A fitted model's guesses for real and hypothetical materials (not first-principles results)

| crystal | space group | theory | bulk modulus [GPa] |
|---|---|---|---|
| H14C14NClO6 | P21 | ML-r²SCAN+rVV10 | 14.0 |
| Nd2PdPb | Pm | ML-r2SCAN | 65 |